Estimates for ideal, clean interfaces

We ran ML-estimated r²SCAN+rVV10 on I4/mmm WSi2(110) on R3m InSe(0001) (remark: this method failed a lab check: work of separation) and found that its work of separation is 0.67 J m⁻².
We ran ML-estimated r²SCAN+rVV10 on the tetragonal TaAs(001)/orthorhombic RuGa2(010) interface (remark: this method failed a lab check: work of separation) and found that its work of separation is 2.6 J m⁻².